Neither calculated nor measured, every value below is a machine-learned model's estimate of what the named method would find. Some random noise has been added.

Result for the Cd(0001)/ReB2(10-10) (rhenium diboride structure) boundary decorated with 1.1e15 H atoms per square centimetre (remark: this method has passed no lab check, and failed one on pairs that react), surrogate r2SCAN+rVV10 level, film-substrate work of separation (including relaxation, with the impurity remaining on the surface where it is more stable): about 1.0 J/m2.
The pair stabilization energy (energy saved by combining two neutral defects into a neutral complex) obtained with surrogate HSE06 for the V_O defect and one Li atom in an interstitial position on neighbouring sites in HfO2 (P21/c) is about 1.19 eV.
For an extra H atom between lattice sites at the plane of contact between amorphous SiO1.22N0.52 and Si(001) (remark: an idealized interface; a learned potential made the glass), we find the surrogate r2SCAN interfacial dopant segregation energy to be -1.7 eV.
This section concerns the amorphous Mg0.8Al0.2O1.1/Si(001) heterointerface hosting Zn at a site normally held by Si (remark: an idealized interface; a learned potential made the glass), whose segregation energy (best interface site versus semiconductor bulk, negative values favour pile-up) in surrogate r2SCAN is -0.1 eV.
For reference, the surrogate r2SCAN segregation energy (dopant energy at the best interface site minus that inside the semiconductor) for an extra Ta atom between lattice sites at the YCu2/Si(111) interface (remark: an idealized interface) is about -1.6 eV.
Result for Os(0001) deposited over 12.3 atoms of N per square nanometre on ZrO2-ended BaZrO3(001) (cubic perovskite structure) (remark: not checked against measurements), surrogate r2SCAN level, relaxed separation energy per unit area: 0.0 J/m2.
The table lists the surrogate r2SCAN segregation energy (best interface site versus semiconductor bulk, negative values favour pile-up) for B on a host lattice site at the interface of Si(110) with an overlayer of Sc3RuC4 (relaxed from COD 4302610) (remark: an idealized interface) as -0.7 eV.
In the surrogate r2SCAN description of a single Au interstitial at the boundary between Si(110) and a film of ZrSi (FeB type) (remark: an idealized interface), the interfacial segregation energy is -2.6 eV.
Applied to a defect pair in SiGe, ordered as zinc blende (the real alloy is random) with one Sb atom in place of a host Ge atom next to N occupying one Ge site, surrogate HSE06 gives the pair stabilization energy (energy saved by combining two neutral defects into a neutral complex) as 1.0 eV.
Entry for a substitutional C atom at the interface of Si(001) with an overlayer of Nb3Ge (A15) (remark: an idealized interface): surrogate r2SCAN segregation energy (best interface site versus semiconductor bulk, negative values favour pile-up) = -0.7 eV.
For Si with the Br_Si substitutional defect sitting right next to an extra Li atom between lattice sites, the complex binding energy (sum of the two neutral formation energies minus that of the neutral pair) expected from surrogate HSE06 is 0.85 eV.
The predicted relaxed work of adhesion for the Co(0001)/Al-ended 211 MAX-type Ti2AlN(0001) interface with an amount of B equivalent to 0.15 ML (remark: not checked against measurements), using surrogate r2SCAN, is 4.47 J/m².
Based on surrogate HSE06, the neutral-state binding energy for O occupying one Ge site as a nearest neighbour of Ba on the Ge sublattice in Ge (Fd-3m) is estimated at 2.9 eV.
As for a single S atom replacing Si at the boundary between Si(001) and a film of amorphous Hf0.6Mg0.4O1.6 (remark: an idealized interface; a learned potential made the glass), the interface segregation energy (referenced to the dopant inside the semiconductor, negative if the best interface site attracts it) with surrogate r2SCAN comes out at -1.1 eV.
Surrogate HSE06 puts the neutral-pair binding energy (positive when the pair is more stable than its separate neutral parts) for the nearest-neighbour configuration of the Co-on-W substitution and one Al atom in an interstitial position in bulk 2H-WS2 at about 2.4 eV.
Estimated pair dissociation energy (energy needed to split the neutral pair into isolated neutral defects) for a single Co atom replacing Al as a nearest neighbour of an interstitial Fe atom in AlN (P63mc) (surrogate HSE06): 2.15 eV.
